All values below are estimates from a machine-learned model of what the named method would give, not calculations or measurements. Some random noise has been added.

When a single B atom replacing Ge where alpha-FeSi2 meets Ge (001) (remark: an idealized interface) is treated with ML-estimated DFT-r2SCAN, the best-site segregation energy is -1.4 eV.
Using ML-estimated DFT-r2SCAN, we find that the bulk-to-interface segregation energy for the PdGa (relaxed from COD 8103055)/Si (110) heterointerface hosting a single Zr interstitial (remark: an idealized interface) is -2.38 eV.
Applied to a substitutional Mg atom at the junction of Cr (bcc) and SiGe (001) (remark: an idealized interface), ML-estimated DFT-r2SCAN gives the solute segregation energy (energy with the dopant at its preferred interface site less that with it in the semiconductor) as -1.4 eV.
The ML-estimated DFT-r2SCAN data give the segregation energy per atom (most stable interface position minus a position inside the semiconductor) for the Tl/Si (001) interface with substitutional Al on the Si site (remark: an idealized interface) as about -1.3 eV.
When the Mg_Si substitutional defect at the interface of Si (110) with an overlayer of Ir (remark: an idealized interface) is treated with ML-estimated DFT-r2SCAN, the interface segregation energy (lowest-energy interface site minus semiconductor bulk site) is -4.0 eV.
